# Properties predicted by machine learning for known or invented materials (not first-principles results)

[an ML model of a dielectric-dependent hybrid + spin-orbit coupling] PbSnO3/BiYO3 heterojunction, (001) orientation, at the in-plane lattice constant of PbTiO3 (remark: this method failed a lab check): conduction band step from PbSnO3 to BiYO3 = 1.13 eV
[an ML model of a dielectric-dependent hybrid + spin-orbit coupling] SrTiO3/BiAl0.25Sc0.75O3 on KTaO3(001) (remark: this method failed a lab check): conduction band step from SrTiO3 to BiAl0.25Sc0.75O3 = 0.62 eV